Estimated by a model fitted to DFT

When a nearest-neighbor pair of a Ta_Hf substitution and Mo at a Hf site in HfO2 [Pca21] is calculated with estimated HSE06, the energy gain upon Mo_Hf(-3) + Ta_Hf(-1) → Mo_Hf–Ta_Hf(-4) is 0.23 eV. When P substituting for C in the first coordination shell of N substituting for Si in 4H-SiC is calculated with estimated HSE06 (remark: shallow levels aren't counted), the transition level above valence band (+2/+1) is 1.14 eV.